Machine-learning estimates, not calculations

beta-Si3N4 (P63/m), Sn on Si's site next to Sr on Si's site
functional: estimated HSE06
remark: shallow levels aren't counted
transition level above valence band (+1/0): 0.52 eV

ZrSiO4, C on interstitial sites with charge 0, zircon-type
functional: estimated r2SCAN
migration barrier: 1.43 eV

tetragonal SrTiO3, one P atom in place of a host O atom and the K-on-Ti substitution on neighbouring sites
functional: estimated HSE06
remark: shallow levels aren't counted
ε(+2/0) referenced to the valence band edge: 2.02 eV

wurtzite ZnO, C on the O site paired with an extra, interstitial Li atom
functional: ML-HSE06
binding energy when E_F lies at the conduction band's bottom: 0.82 eV

α-Al2O3, nearest-neighbour configuration of interstitial Fe and an interstitial Cu atom
functional: surrogate HSE06
remark: shallow levels aren't counted
transition level above valence band (+5/+4): 1.05 eV

GaN (P63mc), Cu migration by the interstitial mechanism, wurtzite, charge +2
functional: estimated r2SCAN
migration barrier: 0.78 eV

orthorhombic Si2N2O, substitutional Li on the Si site paired with a single N vacancy at nearest-neighbour distance
functional: ML-HSE06
remark: shallow levels aren't counted
thermodynamic 0/-1 level above the valence band: 2.08 eV

beta-Ga2O3 (C2/m), complex of substitutional Mg on the Ga site and the Mo_Ga substitutional defect at nearest-neighbour separation
functional: surrogate HSE06
binding energy of the pair in charge state +2: 1.25 eV